| Formula | Symmetry | System | Method | Remark | E$_{vac}$ − E$_{VBM}$ [eV] |
|---|---|---|---|---|---|
| BaBiCa$_{2}$F$_{14}$Mg(10-1) surface | P-1 | from the bulk band edges | ML-hybrid DFT (HSE06) | - | 10.01 |
| Ge$_{5}$P$_{4}$(001) surface | Pnma | from the bulk band edges | ML-r2SCAN+rVV10 | - | 5.14 |
| CoMgO$_{6}$Y$_{2}$(0001) surface | R-3 | from the bulk band edges | ML-hybrid DFT (HSE06) | - | 5.98 |
| FeScSe3 | C2/m | (001) surface, from the bulk band edges | ML-r2SCAN+rVV10 | - | 5.82 |
| Mg$_{3}$S$_{5}$Sr$_{2}$(010) surface | Pmn2$_{1}$ | from the bulk band edges | ML-hybrid DFT (HSE06) | - | 6.04 |
| Cd$_{2}$Ge$_{2}$P$_{3}$Sb(010) surface | C2 | from the bulk band edges | ML-hybrid DFT (HSE06) | - | 5.20 |
| LiO$_{4}$SbZn(021) surface | P2$_{1}$/c | from the bulk band edges | ML-hybrid DFT (HSE06) | - | 8.15 |
| Cd$_{2}$OSe(112) surface | I-42d | from the bulk band edges | ML-DFT (r2SCAN) | - | 5.79 |
| tetragonal lutetium pyrogermanate(100) surface | - | from the bulk band edges | ML-DFT (r2SCAN) | - | 8.61 |
| O$_{2}$PbPt(010) surface | P2$_{1}$/c | from the bulk band edges | ML-hybrid DFT (HSE06) | - | 4.70 |
| Ba$_{2}$NiO$_{3}$(110) surface | C2/m | from the bulk band edges | ML-r2SCAN+U | - | 3.58 |
| Ba$_{3}$Fe$_{2}$O$_{6}$(103) surface | I4/mmm | from the bulk band edges | ML-r2SCAN+U | - | 3.62 |
| CsH$_{2}$KO$_{2}$(110) surface | I4/mcm | from the bulk band edges | ML-hybrid DFT (HSE06) | - | 4.77 |
| Ga2SiS5 | Cmc21 | (111) surface, from the bulk band edges | ML-r2SCAN+rVV10 | - | 6.44 |
| Be$_{9}$O$_{15}$Rb$_{8}$Si(0001) surface | P6$_{3}$mc | from the bulk band edges | ML-hybrid DFT (HSE06) | - | 4.21 |
| monoclinic caesium zinc phosphate(11-2) surface | - | from the bulk band edges | ML-hybrid DFT (HSE06) | - | 7.65 |
| CuK$_{3}$Te$_{2}$(10-11) surface | R-3c | from the bulk band edges | ML-hybrid DFT (HSE06) | - | 3.87 |
| O$_{6}$Pr$_{2}$ZnZr(010) surface | P2$_{1}$/c | from the bulk band edges | ML-DFT (r2SCAN) | 4f levels left out | 6.27 |
| BaSe$_{6}$SnY$_{2}$(10-1) surface | P2$_{1}$/m | from the bulk band edges | ML-hybrid DFT (HSE06) | - | 5.48 |
| Ca$_{2}$N$_{4}$SnTi(001) surface | P2/m | from the bulk band edges | ML-DFT (r2SCAN) | - | 2.17 |
| Ca$_{2}$KLiNa$_{2}$Sn$_{2}$(100) surface | I-4 | from the bulk band edges | ML-hybrid DFT (HSE06) | - | 2.49 |
| BiGaIr2S6 | P21/m | (101) surface, from the bulk band edges | ML-hybrid DFT (HSE06) | - | 5.33 |
| Cl$_{4}$MnNa$_{2}$(110) surface | I4/mmm | from the bulk band edges | ML-hybrid DFT (HSE06) | - | 7.46 |
| CsLiO$_{2}$Zn(001) surface | I-4m2 | from the bulk band edges | ML-hybrid DFT (HSE06) | - | 2.51 |
| BrFOTi(001) surface | Cmcm | from the bulk band edges | ML-hybrid DFT (HSE06) | - | 7.96 |
| lanthanum borate (LaBO$_{3}$) | Cc | (010) face, from the bulk band edges | ML-hybrid DFT (HSE06) | - | 7.07 |
| Ca2GeO4 | Pnma | (010) surface, from the bulk band edges | ML-DFT (r2SCAN) | - | 5.90 |
| Sr2Cu(AsO4)2 | C2/m | (310) surface, from the bulk band edges | ML-hybrid DFT (HSE06) | - | 8.22 |
| S$_{8}$Sc$_{5}$Tl(40-1) surface | C2/m | from the bulk band edges | ML-r2SCAN+rVV10 | - | 5.91 |
| lanthanum scandate (LaScO$_{3}$) | C2/m | (001) face, from the bulk band edges | ML-hybrid DFT (HSE06) | - | 6.20 |
| Se$_{3}$SrTe(100) surface | Pnma | from the bulk band edges | ML-r2SCAN+rVV10 | - | 5.04 |
| Pb2Pd4O9F2 | C2/m | (110) surface, from the bulk band edges | ML-hybrid DFT (HSE06) | - | 6.70 |